Rough figures, taken from calculations and perturbed at random

- wurtzite GaN, Be at an interstitial site immediately neighbouring Mg substituting for Ga: approximate HSE06 equilibrium binding energy at the valence band's top 1.33 eV
- diamond cubic Si (Fd-3m), Se on Si's site next to interstitial O: approximate HSE06 complex binding energy with E_F at mid-gap 0.72 eV